ML-DFT-r2SCAN gives the crystalline Pd/a-HfO₂ interface, interfacial oxygen 4.5 nm⁻² (remark: a learned potential made the glass) an unrelaxed W_sep of 1.87 J m⁻².

ML-DFT-r2SCAN gives Pd3Tc on amorphous ZrO2 (remark: a learned potential made the glass) an unrelaxed W_sep of 1.38 J m⁻².

ML-DFT-r2SCAN predicts that the largely disordered CdZr/a-HfO₂ interface (remark: a learned potential made the glass) has an unrelaxed W_sep of 2.82 J m⁻².

ML-DFT-r2SCAN predicts that the Pd₃Mn/a-HfO₂ interface (remark: a learned potential made the glass) has an unrelaxed W_sep of 1.34 J m⁻².

ML-DFT-r2SCAN predicts that crystalline ZrC on amorphous HfSiO4 with 7 O/nm² between them (remark: a learned potential made the glass) has an unrelaxed W_sep of 1.41 J m⁻².

ML-DFT-r2SCAN gives the OsPd/a-Al₂O₃ interface (remark: a learned potential made the glass) an unrelaxed W_sep of 1.06 J m⁻².

ML-DFT-r2SCAN gives PdW on amorphous HfO2 with 4.5 O/nm² between them (remark: a learned potential made the glass) an unrelaxed W_sep of 2.65 J m⁻².

ML-DFT-r2SCAN gives Tc on amorphous HfO2 with 7 O/nm² between them (remark: a learned potential made the glass) an unrelaxed W_sep of 2.62 J m⁻².

ML-DFT-r2SCAN predicts that the crystalline WZrN₂/a-HfO₂ interface, interfacial oxygen 4.5 nm⁻² (remark: a learned potential made the glass) has an unrelaxed W_sep of 4.59 J m⁻².

ML-DFT-r2SCAN predicts that Sb3Ir on amorphous HfSiO4 (remark: a learned potential made the glass) has an unrelaxed W_sep of 0.15 J m⁻².

ML-DFT-r2SCAN gives the largely disordered Sc₃Ni/a-HfO₂ interface, interfacial oxygen 2 nm⁻² (remark: a learned potential made the glass) an unrelaxed W_sep of 4.31 J m⁻².

ML-DFT-r2SCAN predicts that the largely disordered AlZn/a-Al₂O₃ interface, interfacial oxygen 4.5 nm⁻² (remark: a learned potential made the glass) has an unrelaxed W_sep of 3.01 J m⁻².

ML-DFT-r2SCAN gives Ni3Ga on amorphous Al2O3 (remark: a learned potential made the glass) an unrelaxed W_sep of 1.14 J m⁻².

ML-DFT-r2SCAN gives the largely disordered Ti₃Tl/a-HfO₂ interface (remark: a learned potential made the glass) an unrelaxed W_sep of 3.32 J m⁻².

ML-DFT-r2SCAN gives Mg3Al on amorphous SiO2 (remark: a learned potential made the glass) an unrelaxed W_sep of 1.11 J m⁻².

ML-DFT-r2SCAN gives largely disordered W3La on amorphous ZrO2 with 2 O/nm² between them (remark: a learned potential made the glass) an unrelaxed W_sep of 3.81 J m⁻².

ML-DFT-r2SCAN gives the Ir₃Mo/a-ZrO₂ interface, interfacial oxygen 4.5 nm⁻² (remark: a learned potential made the glass) an unrelaxed W_sep of 2.87 J m⁻².

ML-DFT-r2SCAN gives crystalline Mo3Al on amorphous Al2O3 with 2 O/nm² between them (remark: a learned potential made the glass) an unrelaxed W_sep of 1.89 J m⁻².

ML-DFT-r2SCAN gives Ir3Sb on amorphous HfO2 (remark: a learned potential made the glass) an unrelaxed W_sep of 0.63 J m⁻².

ML-DFT-r2SCAN gives largely disordered BeMo on amorphous HfO2 (remark: a learned potential made the glass) an unrelaxed W_sep of 2.93 J m⁻².

ML-DFT-r2SCAN gives the LuHf/a-SiO₂ interface (remark: a learned potential made the glass) an unrelaxed W_sep of 3.27 J m⁻².

ML-DFT-r2SCAN gives the crystalline NbC/a-ZrO₂ interface (remark: a learned potential made the glass) an unrelaxed W_sep of 1.79 J m⁻².

ML-DFT-r2SCAN gives crystalline Hf3WN4 on amorphous ZrO2 (remark: a learned potential made the glass) an unrelaxed W_sep of 1.52 J m⁻².

ML-DFT-r2SCAN gives the NbIr/a-Al₂O₃ interface (remark: a learned potential made the glass) an unrelaxed W_sep of 2.72 J m⁻².